According to ML-r²SCAN+U, the (010) surface of Ca2InVO6 (#14) has a direction-averaged surface stress (tensile positive) of 0.27 N/m.